Rough figures, taken from calculations and perturbed at random

The (La_Hf + Sn_Hf) complex in monoclinic hafnia in P21/c, no. 14 was studied in approximate HSE06 hybrid DFT, where its E(-/3-) - E_VBM equals 4.98 eV.